Predictions of a model fitted to DFT for real and hypothetical materials (not simulated directly)

crystal, symmetry, method, result
tetragonal Mn2Ni4ZnSr, P4/mmm, ML-r2SCAN, unscreened plasma frequency 4.21 eV
(10-14) rhombohedral TaTiN2 surface, R-3m, ML-r2SCAN, r²SCAN adsorption energy of F -2.26 eV
cubic Sc3MgC, Pm-3m, ML-r2SCAN, bulk modulus 85 GPa
CrPt4Cu3, I4/mmm, ML-r2SCAN, bulk modulus 210 GPa